Rough figures, taken from calculations and perturbed at random

## monoclinic HfO2 in P21/c, interstitial O
approximate HSE06 results
trap level Et − Ev (0/-2): 2.64 eV